Predictions of a model fitted to DFT for known or invented materials (not first-principles results):

Au$_{10}$Y$_{3}$La$_{9}$ (P6$_{3}$/mmc); ML-DFT (r2SCAN) (remark: without LO-TO splitting); highest phonon wavenumber at q = 0 (without LO–TO splitting) 143 cm⁻¹
In$_{4}$Sr$_{3}$Ba$_{3}$O$_{12}$ (I4/mmm); ML-r2SCAN+U (remark: without LO-TO splitting); highest phonon wavenumber at q = 0 (without LO–TO splitting) 673 cm⁻¹
C$_{9}$H$_{14}$CdN$_{3}$NaO$_{10}$ (P$\bar{1}$); ML-r2SCANh (remark: without LO-TO splitting); highest phonon wavenumber at q = 0 (without LO–TO splitting) 3599 cm⁻¹
Cr$_{2}$LiTe$_{4}$ (Fd$\bar{3}$m); ML-r2SCAN+rVV10 (remark: without LO-TO splitting); highest phonon wavenumber at q = 0 (without LO–TO splitting) 291 cm⁻¹
La$_{14}$Pd$_{3}$Se$_{24}$ (C2); ML-r2SCAN+rVV10 (remark: without LO-TO splitting); highest phonon wavenumber at q = 0 (without LO–TO splitting) 218 cm⁻¹
TiP$_{2}$S$_{7}$ (Fddd); ML-r2SCAN+rVV10 (remark: without LO-TO splitting); highest phonon wavenumber at q = 0 (without LO–TO splitting) 630 cm⁻¹
Sr$_{3}$Cl$_{2}$F$_{4}$ (I4/mmm); ML-r2SCAN+rVV10 (remark: without LO-TO splitting); highest phonon wavenumber at q = 0 (without LO–TO splitting) 351 cm⁻¹
NbCu$_{2}$O$_{6}$B (P2$_{1}$/m); ML-DFT (r2SCAN) (remark: without LO-TO splitting); highest phonon wavenumber at q = 0 (without LO–TO splitting) 1408 cm⁻¹
SrCuInSe3 (P21/m); ML-r2SCAN+rVV10 (remark: without LO-TO splitting); highest phonon wavenumber at q = 0 (without LO–TO splitting) 202 cm⁻¹
NbTi$_{3}$Hg$_{3}$KO$_{12}$ (R3); ML-r2SCANh (remark: without LO-TO splitting); highest phonon wavenumber at q = 0 (without LO–TO splitting) 842 cm⁻¹
HfReLiO$_{6}$ (R3); ML-DFT (r2SCAN) (remark: without LO-TO splitting); highest phonon wavenumber at q = 0 (without LO–TO splitting) 949 cm⁻¹
BaAlF$_{5}$ (Pba2); ML-r2SCAN+U (remark: without LO-TO splitting); highest phonon wavenumber at q = 0 (without LO–TO splitting) 713 cm⁻¹
Ba$_{3}$Sb$_{2}$P$_{4}$O$_{16}$ (C2/c); ML-DFT (r2SCAN) (remark: without LO-TO splitting); highest phonon wavenumber at q = 0 (without LO–TO splitting) 1201 cm⁻¹
Zr$_{2}$NiO$_{5}$ (Cmmm); ML-r2SCAN+U (remark: without LO-TO splitting); highest phonon wavenumber at q = 0 (without LO–TO splitting) 740 cm⁻¹
BiMgBa$_{2}$Sb (Cmc2$_{1}$); ML-r2SCAN+rVV10 (remark: without LO-TO splitting); highest phonon wavenumber at q = 0 (without LO–TO splitting) 222 cm⁻¹
Sr5Tb2MnSb2O15 (P-1); ML-r2SCANh (remark: without LO-TO splitting); highest phonon wavenumber at q = 0 (without LO–TO splitting) 784 cm⁻¹
BeZnMgO$_{3}$ (P6$_{3}$22); ML-DFT (r2SCAN) (remark: without LO-TO splitting); highest phonon wavenumber at q = 0 (without LO–TO splitting) 822 cm⁻¹
ZnSb$_{2}$O$_{3}$F$_{2}$ (Pnma); ML-r2SCAN+rVV10 (remark: without LO-TO splitting); highest phonon wavenumber at q = 0 (without LO–TO splitting) 750 cm⁻¹
Zr5C (R-3m); ML-DFT (r2SCAN) (remark: without LO-TO splitting); highest phonon wavenumber at q = 0 (without LO–TO splitting) 488 cm⁻¹
Bi$_{8}$Ge$_{7}$NbTe$_{20}$ (Cm); ML-r2SCAN+rVV10 (remark: without LO-TO splitting); highest phonon wavenumber at q = 0 (without LO–TO splitting) 186 cm⁻¹
Zn$_{3}$MgCs$_{2}$Ge$_{4}$As$_{6}$ (P1); ML-r2SCANh (remark: without LO-TO splitting); highest phonon wavenumber at q = 0 (without LO–TO splitting) 309 cm⁻¹
BaCu2SiS4 (I222); ML-DFT (r2SCAN) (remark: without LO-TO splitting); highest phonon wavenumber at q = 0 (without LO–TO splitting) 511 cm⁻¹
B3 strontium monoselenide; ML-DFT (r2SCAN) (remark: without LO-TO splitting); highest phonon wavenumber at q = 0 (without LO–TO splitting) 162 cm⁻¹
Fr2NpCl6 (Fm-3m); ML-r2SCAN+rVV10 (remark: without LO-TO splitting); highest phonon wavenumber at q = 0 (without LO–TO splitting) 286 cm⁻¹
AlNbO$_{4}$ (aluminium niobate) (I$\bar{4}$); ML-r2SCAN+rVV10 (remark: without LO-TO splitting); highest phonon wavenumber at q = 0 (without LO–TO splitting) 1007 cm⁻¹
Be2Hg6SeS7 (P-6); ML-r2SCAN+rVV10 (remark: without LO-TO splitting); highest phonon wavenumber at q = 0 (without LO–TO splitting) 565 cm⁻¹
Co2Sc2O7 (Fd-3m); ML-DFT (r2SCAN) (remark: without LO-TO splitting); highest phonon wavenumber at q = 0 (without LO–TO splitting) 719 cm⁻¹
TaLi$_{3}$Te$_{2}$S$_{2}$ (Cmm2); ML-r2SCAN+rVV10 (remark: without LO-TO splitting); highest phonon wavenumber at q = 0 (without LO–TO splitting) 464 cm⁻¹
K2S2O5 (P21/m); ML-r2SCANh (remark: without LO-TO splitting); highest phonon wavenumber at q = 0 (without LO–TO splitting) 1189 cm⁻¹
Al$_{2}$Si$_{4}$O$_{11}$ (I$\bar{4}$m2); ML-DFT (r2SCAN) (remark: without LO-TO splitting); highest phonon wavenumber at q = 0 (without LO–TO splitting) 1229 cm⁻¹
Mg$_{6}$CaPO$_{8}$ (Cm); ML-r2SCAN+U (remark: without LO-TO splitting); highest phonon wavenumber at q = 0 (without LO–TO splitting) 807 cm⁻¹
ScNi2Sn (Fm-3m); ML-DFT (r2SCAN) (remark: without LO-TO splitting); highest phonon wavenumber at q = 0 (without LO–TO splitting) 239 cm⁻¹